Rough figures, taken from calculations and perturbed at random

ferroelectric orthorhombic HfO2, Sr_Hf–C_O pair
functional: approximate HSE06
transition level (4-/3-) above E_v: 4.63 eV